Estimates, from a fitted model

compound | ML-estimated melting point [K]
Fe7B3 | 1728
Rb3EuBr6 | 924
orthorhombic GdFeN2 [Amm2] | 1893
Zr0.81Se1.14Te0.86 | 1513
Cu3N7 | 493
Br6Sn6Tb | 706
CeCoSn | 1482
Ni0.95Zr0.05 | 1631
cubic Cs1.49Rb0.51 [Im-3m] | 317
Y2In3P5 | 1439
Ag5Te2Br [P21/c] | 970
Pb5Au4 | 678
Rb1.7Tl0.3TeBr6 | 848
Nd4Mn3O10 | 2073
Mn5Sb3 | 1186
Lu2Se3 | 2003
RbMgBr3 | 816
CuI2 | 649
Sr(ScGe)2 | 1773
Co2Se3 | 1162
MgBi | 745
Cl3Hf3I6Tc | 940
K2MnO3 | 1260
CPt | 1492